compound  space group  case  functional  ΔH_sol (elemental solute reference) [eV]
bcc Nb  -  Sc at infinite dilution  ML-r²SCAN  0.6
Cr  Im-3m  dilute Ga solute  ML-r²SCAN  -0.2
W  Pm-3n  dilute Zn solute  ML-r²SCAN  1.0
Au  Fm-3m  dilute Ge solute  ML-r²SCAN  0.6